Learned estimates of DFT results for real and hypothetical materials (not first-principles results):

formula & theory & remark & estimated Tauc optical gap [eV] \\
\hline
a-Ti$_{17.2}$La$_{16.4}$Pb$_{3.7}$O$_{62.7}$ & ML-r2SCAN with HSE06's shift & a learned potential made the glass; this method failed a lab check & 4.06 \\
amorphous Ge27P3Se70 & ML-r2SCAN with HSE06's shift & a learned potential made the glass; this method failed a lab check & 1.69 \\